Formula & Symmetry & Case & Functional & Remark & Result \\
\hline
ordered YSe0.25S0.75 & P63/mmc & - & ML-DFT (r2SCAN) & - & bare plasma frequency ωpl 3.1 eV \\
In0.8125Al0.1875N/Ga0.125Al0.875N heterojunction grown on GaN(0001) & - & - & ML-HSE06 + spin-orbit coupling & this method failed a lab check & band offset VBM(first layer) − VBM(second layer) 1.1 eV \\
YAgZnP2 & P2/m & - & ML-hybrid DFT (HSE06) & - & predicted bandgap 0.7 eV \\
MoRh3–AlP(110) interface & - & - & ML-r2SCAN with HSE06 band edges & this method failed a lab check & electron injection barrier 0.8 eV \\
NiAs2–GaAs(110) interface & - & - & ML-DFT (r2SCAN) & - & interface energy per unit area 1.0 J m-2 \\
TiN(001)/orthorhombic perovskite-type SrSnO3(001) & - & - & ML-r2SCAN+rVV10 & this method failed a lab check & ideal work of separation 2.0 J m-2 \\
Ta3GaMn & Cmcm & (130) surface & ML-DFT (r2SCAN) & - & surface energy 2.4 J m-2 \\
V5Mn6Si & Cmmm & - & ML-DFT (r2SCAN) & - & compression modulus 100 GPa \\
(111) Ga5Fe2SiIrPd3 surface & P4/mmm & - & ML-DFT (r2SCAN) & - & work function φ 4.6 eV \\
Ti6Pd16Al7 & Fm-3m & - & ML-DFT (r2SCAN) & - & compression modulus 165 GPa \\
KLuGeS3 & P21/m & - & ML-r2SCAN+rVV10 & - & static dielectric constant 13 \\
Si13H8InN3Sn2 & C2 & - & ML-r2SCAN+rVV10 & - & electron effective mass m* 0.6 m0 \\